Values estimated by a neural network (not first-principles results).

We ran ML-r²SCAN with hybrid band edges on a-Si0.6Sc0.4O1.8 on top of GaAs (remark: a learned potential made the glass; this method failed a lab check) and found that its ΔEc (Si0.6Sc0.4O1.8 relative to GaAs) is 3.06 eV.
When a-Al0.5Sn0.5O1.45Cl0.36 on top of InGaAs2 is calculated with ML-r²SCAN with hybrid band edges (remark: a learned potential made the glass; this method failed a lab check), the ΔEc (Al0.5Sn0.5O1.45Cl0.36 relative to InGaAs2) is 0.98 eV.
We ran ML-r²SCAN with hybrid band edges on a-Al0.8Ta0.2O1.7 on top of GaN (remark: a learned potential made the glass; this method failed a lab check) and found that its ΔEc (Al0.8Ta0.2O1.7 relative to GaN) is 2.39 eV.
We ran ML-r²SCAN with hybrid band edges on amorphous Al0.7Ti0.3O1.2N0.3 on GaN (remark: a learned potential made the glass; this method failed a lab check) and found that its ΔEc (Al0.7Ti0.3O1.2N0.3 relative to GaN) is 1.26 eV.